# Output of a DFT surrogate for materials that may not exist (not simulated directly)

Calculations on a neutral O vacancy defect (Vac<sub>O</sub>) in trigonal PbIr<sub>2</sub>O<sub>6</sub> (space group P-31m, no. 162) (O-rich growth conditions) with ML-DFT-r2SCAN yield an E<sub>f</sub> of 2.68 eV.
With ML-DFT-r2SCAN, we obtain for a neutral Zr vacancy in ErZrIn (space group P63mc) (Zr-rich) an E<sub>f</sub> of 1.90 eV.
With ML-DFT-r2SCAN, we obtain for a neutral N vacancy defect (Vac<sub>N</sub>) in trigonal Ce<sub>2</sub>N<sub>2</sub>Se (space group P-3m1, no. 164) (N-rich growth conditions) an E<sub>f</sub> of 1.86 eV.
With ML-HSE06+D3, we obtain for a neutral S vacancy defect (Vac<sub>S</sub>) in rhombohedral Pb<sub>3</sub>Bi<sub>2</sub>S<sub>6</sub> (space group R-3m, no. 166) (S-rich growth conditions) an E<sub>f</sub> of 1.88 eV.
With ML-r2SCAN+rVV10, we obtain for a neutral Au vacancy defect (Vac<sub>Au</sub>) in tetragonal Au<sub>2</sub>HgPSe<sub>4</sub> (space group P4mm, no. 99) (Au-rich growth conditions) an E<sub>f</sub> of 0.32 eV.
With ML-DFT-r2SCAN, we obtain for a neutral O vacancy defect (Vac<sub>O</sub>) in orthorhombic Pb<sub>2</sub>Nb<sub>2</sub>O<sub>7</sub> (space group Cmmm, no. 65) (O-rich growth conditions) an E<sub>f</sub> of 4.26 eV.
Calculations on a neutral Cu vacancy defect (Vac<sub>Cu</sub>) in orthorhombic Ru<sub>7</sub>Cu<sub>3</sub> (space group Amm2, no. 38) (Cu-rich growth conditions) with ML-DFT-r2SCAN yield an E<sub>f</sub> of 1.31 eV.
Calculations on a neutral N vacancy in In4GaN5 (space group Cm) (N-rich) with ML-DFT-r2SCAN yield an E<sub>f</sub> of 0.25 eV.
Calculations on a neutral S vacancy defect (Vac<sub>S</sub>) in monoclinic Ag<sub>4</sub>HgGe<sub>2</sub>S<sub>7</sub> (space group Cc, no. 9) (S-rich growth conditions) with ML-DFT-r2SCAN yield an E<sub>f</sub> of 1.16 eV.
With ML-r2SCAN+U, we obtain for a neutral O vacancy defect (Vac<sub>O</sub>) in orthorhombic yttrium orthochromite (O-rich growth conditions) an E<sub>f</sub> of 6.01 eV.
With ML-DFT-r2SCAN, we obtain for a neutral Sb vacancy defect (Vac<sub>Sb</sub>) in tetragonal LaY<sub>2</sub>In<sub>6</sub>Sb<sub>2</sub>Te<sub>4</sub> (space group I4/mmm, no. 139) (Sb-rich growth conditions) an E<sub>f</sub> of 1.78 eV.
With ML-DFT-r2SCAN, we obtain for a neutral Cs vacancy defect (Vac<sub>Cs</sub>) in tetragonal Cs<sub>2</sub>PbSi (space group I-42d, no. 122) (Cs-rich growth conditions) an E<sub>f</sub> of 1.38 eV.
With ML-r2SCAN+rVV10, we obtain for a neutral vacancy on the I sublattice (V_I) in CsInI2 (space group R-3m) (I-rich chemical potentials) an E<sub>f</sub> of 3.15 eV.
Calculations on a neutral S vacancy in Li2Mg6In2GaAgS12 (space group I-42m) (S-rich) with ML-r2SCAN+rVV10 yield an E<sub>f</sub> of 2.94 eV.
Calculations on a neutral Ge vacancy defect (Vac<sub>Ge</sub>) in orthorhombic Ti<sub>3</sub>Co<sub>7</sub>Ge<sub>7</sub>Ir<sub>3</sub> (space group Pnma, no. 62) (Ge-rich growth conditions) with ML-DFT-r2SCAN yield an E<sub>f</sub> of 2.06 eV.
Calculations on a neutral S vacancy in Rb2LiPS4 (space group Fddd) (S-rich) with ML-DFT-r2SCAN yield an E<sub>f</sub> of 1.92 eV.
With ML-DFT-r2SCAN, we obtain for a neutral As vacancy defect (Vac<sub>As</sub>) in koutekite (Cu<sub>5</sub>As<sub>2</sub>) (As-rich growth conditions) an E<sub>f</sub> of 1.03 eV.
Calculations on a neutral N vacancy in Y2Pd2B2CN (space group P4mm) (N-rich) with ML-DFT-r2SCAN yield an E<sub>f</sub> of 2.99 eV.
With ML-r2SCAN+rVV10, we obtain for a neutral S vacancy in GaBTeS2 (space group Pbcn) (S-rich) an E<sub>f</sub> of 2.76 eV.
With ML-DFT-r2SCAN, we obtain for a neutral O vacancy defect (Vac<sub>O</sub>) in orthorhombic CuAl<sub>2</sub>Ti<sub>2</sub>O<sub>7</sub>F<sub>2</sub> (space group Pnma, no. 62) (O-rich growth conditions) an E<sub>f</sub> of 4.07 eV.
With ML-DFT-r2SCAN, we obtain for a neutral Zr vacancy defect (Vac<sub>Zr</sub>) in tetragonal Zr<sub>3</sub>Mn<sub>2</sub>Fe (space group P4/mmm, no. 123) (Zr-rich growth conditions) an E<sub>f</sub> of 2.35 eV.
Calculations on a neutral Ga vacancy in BaMg2Ga (space group Cmcm) (Ga-rich) with ML-DFT-r2SCAN yield an E<sub>f</sub> of 1.53 eV.
Calculations on a neutral O vacancy defect (Va<sub>O</sub>) in orthorhombic divanadium pentoxide (space group Pmmn, no. 59) (O-rich growth conditions) with ML-r2SCAN+rVV10 yield an E<sub>f</sub> of 2.16 eV.
With ML-r2SCAN+rVV10, we obtain for a neutral Sn vacancy defect (Vac<sub>Sn</sub>) in hexagonal stannic sulfide (space group P6<sub>3</sub>mc, no. 186) (Sn-rich growth conditions) an E<sub>f</sub> of 4.05 eV.